ML-hybrid DFT (HSE06) predicts that Mg2GeO5 in C2/c has a predicted smallest direct gap of 5.40 eV.
ML-hybrid DFT (HSE06) predicts that BiCu2LaLi8O12 in P-1, triclinic has a predicted smallest direct gap of 2.51 eV.
ML-DFT (r2SCAN) predicts that Cu3V2O8 in P-1 has a predicted smallest direct gap of 1.19 eV.
ML-r²SCAN+rVV10 predicts that SnLi2GeSe4 in Cm, monoclinic has a predicted smallest direct gap of 1.75 eV.
ML-r²SCAN+rVV10 predicts that Zr6Hf3Te5S10O3 in Cm, monoclinic has a predicted smallest direct gap of 0.66 eV.
ML-DFT (LDA) gives SnSrSi3O9 in P-6c2, hexagonal a predicted smallest direct gap of 4.24 eV.
ML-hybrid DFT (HSE06) gives K3Ta2MoO9 in C2/m a predicted smallest direct gap of 1.49 eV.
ML-hybrid DFT (HSE06) gives Ca6BaSnB6O18 in R-3, rhombohedral a predicted smallest direct gap of 6.00 eV.
ML-r²SCAN+rVV10 predicts that silver niobium selenide (Ag3NbSe4) in P-43m, cubic has a predicted smallest direct gap of 1.99 eV.
ML-hybrid DFT (HSE06) gives Re2K4OCl10 in I4/mmm, tetragonal a predicted smallest direct gap of 2.59 eV.
ML-GW (G₀W₀@r²SCAN) gives pyrochlore Dy2Ge2O7 (remark: 4f levels left out) a predicted smallest direct gap of 6.05 eV.
ML-hybrid DFT (HSE06) predicts that Sm7LaI7BrO8 in R-3c, rhombohedral (remark: 4f levels left out) has a predicted smallest direct gap of 4.19 eV.